Estimated by a model fitted to DFT

HfZrO4 (Pc), Ge on Hf's site next to Na on Zr's site, an ordered alloy by estimated DFT-HSE06 (remark: shallow levels aren't counted) → (-/3-) level relative to the valence band maximum 1.77 eV
4H-SiC (P63mc), Bi on C's site next to Cl on C's site by surrogate DFT-HSE06 (remark: shallow levels aren't counted) → (0/-) level relative to the valence band maximum 2.77 eV
ferroelectric orthorhombic hafnium dioxide, Li–As defect pair (Li_{i}–As_{O}) by surrogate DFT-HSE06 (remark: shallow levels aren't counted) → (4+/2+) level relative to the valence band maximum 1.96 eV